Machine-learning estimates, not calculations

a film of cubic Laves phase MgCu$_{2}$(100) on orthorhombic TiSi(210) was studied in surrogate r2SCAN+rVV10, where its work of separation equals 2.7 J/m².
P-421c Pd4Se(001) on Pnma Sb2Se3(100) was studied in surrogate r2SCAN+rVV10 (remark: this method failed a lab check: work of separation), where its work of separation equals 1.8 J/m².
a film of tetragonal HfH$_{2}$(101) on cubic KMgF$_{3}$(100) was studied in surrogate r2SCAN+rVV10 (remark: this method failed a lab check: work of separation), where its work of separation equals 0.6 J/m².
Pm-3m HfRu(110) on Cmcm Nb2B3(010) was studied in surrogate r2SCAN+rVV10, where its work of separation equals 4.5 J/m².